Machine-learning estimates, not calculations

According to ML-predicted r2SCAN+rVV10, Cmcm YSi(001)/Pm-3m RuAl(100) has a work of separation per unit area of 4.6 J/m².